{"compound": "ZnS/InAlAs (In content 25%) grown on AlAs0.5P0.5(110)", "method": "ML-HSE06 with spin–orbit coupling", "remark": "this method failed a lab check", "CBO (In0.25Al0.75As − ZnS) [eV]": -0.09}
{"compound": "In0.5Al0.125Ga0.375As/Hg0.375Zn0.1875Cd0.3125Mg0.125Se grown on InP(001)", "method": "ML-HSE06 with spin–orbit coupling", "remark": "this method failed a lab check", "CBO (Hg0.375Zn0.1875Cd0.3125Mg0.125Se − In0.5Al0.125Ga0.375As) [eV]": -0.35}
{"compound": "CdSSe (Se content 18.75%)/Ge grown on ZnTe(001)", "method": "ML-HSE06 with spin–orbit coupling", "remark": "this method failed a lab check", "CBO (Ge − CdS0.8125Se0.1875) [eV]": -0.10}
{"compound": "MgSSe (Se content 81.25%)/Hg0.3125Zn0.6875Se0.125Te0.875 grown on In0.5625Al0.4375As(001)", "method": "ML-HSE06 with spin–orbit coupling", "remark": "this method failed a lab check", "CBO (Hg0.3125Zn0.6875Se0.125Te0.875 − MgS0.1875Se0.8125) [eV]": -0.54}
{"compound": "GaAs0.5625Sb0.4375/In0.25Al0.75As on InP(001)", "method": "ML-HSE06 with spin–orbit coupling", "remark": "this method failed a lab check", "CBO (In0.25Al0.75As − GaAs0.5625Sb0.4375) [eV]": 0.37}
{"compound": "InAs/In0.625Al0.0625Ga0.3125As grown on InP(110)", "method": "ML-HSE06 with spin–orbit coupling", "remark": "this method failed a lab check", "CBO (In0.625Al0.0625Ga0.3125As − InAs) [eV]": 0.11}
{"compound": "Zn0.875Cd0.125Se/In0.125Al0.875As0.25P0.75 on Al0.25Ga0.75P(001)", "method": "ML-HSE06 with spin–orbit coupling", "remark": "this method failed a lab check", "CBO (In0.125Al0.875As0.25P0.75 − Zn0.875Cd0.125Se) [eV]": -0.18}
{"compound": "In0.125Al0.875P/AlAs on GaAs(001)", "method": "ML-HSE06 with spin–orbit coupling", "remark": "this method failed a lab check", "CBO (AlAs − In0.125Al0.875P) [eV]": 0.31}
{"compound": "MgSeTe (Te content 25%)/In0.8125Al0.1875As0.125P0.875 grown on GaSb(001)", "method": "ML-HSE06 with spin–orbit coupling", "remark": "this method failed a lab check", "CBO (In0.8125Al0.1875As0.125P0.875 − MgSe0.75Te0.25) [eV]": -0.76}
{"compound": "ZnO/InGaN (In content 18.75%) grown on GaN(0001)", "method": "ML-HSE06 with spin–orbit coupling", "remark": "this method failed a lab check", "CBO (In0.1875Ga0.8125N − ZnO) [eV]": -0.18}
{"compound": "InAsP (P content 43.75%)/In0.0625Al0.625Ga0.3125As0.6875Sb0.3125 grown on CdS0.625Te0.375(110)", "method": "ML-HSE06 with spin–orbit coupling", "remark": "this method failed a lab check", "CBO (In0.0625Al0.625Ga0.3125As0.6875Sb0.3125 − InAs0.5625P0.4375) [eV]": 0.68}
{"compound": "GaPSb (Sb content 25%)/AlAs grown on GaAs(001)", "method": "ML-HSE06 with spin–orbit coupling", "remark": "this method failed a lab check", "CBO (AlAs − GaP0.75Sb0.25) [eV]": -0.18}
{"compound": "Al0.3125Ga0.6875As0.9375Sb0.0625/Hg0.25Zn0.5Cd0.25S grown on AlAs(001)", "method": "ML-HSE06 with spin–orbit coupling", "remark": "this method failed a lab check", "CBO (Hg0.25Zn0.5Cd0.25S − Al0.3125Ga0.6875As0.9375Sb0.0625) [eV]": -0.73}
{"compound": "In0.8125Al0.125Ga0.0625As/AlGaSb (Al content 25%) grown on GaAs(001)", "method": "ML-HSE06 with spin–orbit coupling", "remark": "this method failed a lab check", "CBO (Al0.25Ga0.75Sb − In0.8125Al0.125Ga0.0625As) [eV]": 0.54}
{"compound": "Al0.6875Ga0.3125As0.375Sb0.625/In0.25Al0.75As0.4375Sb0.5625 grown on GaSb(001)", "method": "ML-HSE06 with spin–orbit coupling", "remark": "this method failed a lab check", "CBO (In0.25Al0.75As0.4375Sb0.5625 − Al0.6875Ga0.3125As0.375Sb0.625) [eV]": 0.03}
{"compound": "In0.1875Al0.8125As/Zn0.875Mg0.125S0.0625Se0.9375 on GaAs(001)", "method": "ML-HSE06 with spin–orbit coupling", "remark": "this method failed a lab check", "CBO (Zn0.875Mg0.125S0.0625Se0.9375 − In0.1875Al0.8125As) [eV]": -0.16}
{"compound": "In0.5625Ga0.4375As0.1875P0.75Sb0.0625/In0.875Ga0.125As0.375P0.625 on GaAs(110)", "method": "ML-HSE06 with spin–orbit coupling", "remark": "this method failed a lab check", "CBO (In0.875Ga0.125As0.375P0.625 − In0.5625Ga0.4375As0.1875P0.75Sb0.0625) [eV]": -0.22}
{"compound": "Cd0.75Mg0.25Te/Hg0.6875Cd0.3125Te on Cd0.8125Mg0.1875Te(001)", "method": "ML-HSE06 with spin–orbit coupling", "remark": "this method failed a lab check", "CBO (Hg0.6875Cd0.3125Te − Cd0.75Mg0.25Te) [eV]": -1.05}
{"compound": "In0.5Al0.25Ga0.25As/InGaAs (In content 18.75%) grown on InP(001)", "method": "ML-HSE06 with spin–orbit coupling", "remark": "this method failed a lab check", "CBO (In0.1875Ga0.8125As − In0.5Al0.25Ga0.25As) [eV]": -0.15}
{"compound": "HgMgTe (Hg content 62.5%)/HgMgTe (Hg content 56.25%) grown on MgTe(001)", "method": "ML-HSE06 with spin–orbit coupling", "remark": "this method failed a lab check", "CBO (Hg0.5625Mg0.4375Te − Hg0.625Mg0.375Te) [eV]": 0.14}
{"compound": "AlAs/In0.25Al0.5Ga0.25As0.0625P0.9375 grown on Si0.34375Ge0.65625(001)", "method": "ML-HSE06 with spin–orbit coupling", "remark": "this method failed a lab check", "CBO (In0.25Al0.5Ga0.25As0.0625P0.9375 − AlAs) [eV]": -0.03}
{"compound": "ZnTe/Cd0.875Mg0.125S0.25Se0.75 on GaSb(001)", "method": "ML-HSE06 with spin–orbit coupling", "remark": "this method failed a lab check", "CBO (Cd0.875Mg0.125S0.25Se0.75 − ZnTe) [eV]": -1.22}
{"compound": "In0.5625Al0.4375As/GaAs0.9375P0.0625 on InAs0.0625P0.9375(001)", "method": "ML-HSE06 with spin–orbit coupling", "remark": "this method failed a lab check", "CBO (GaAs0.9375P0.0625 − In0.5625Al0.4375As) [eV]": -0.20}
{"compound": "Si0.6875Ge0.25Sn0.0625/ZnSe grown on Ge(110)", "method": "ML-HSE06 with spin–orbit coupling", "remark": "this method failed a lab check", "CBO (ZnSe − Si0.6875Ge0.25Sn0.0625) [eV]": 0.19}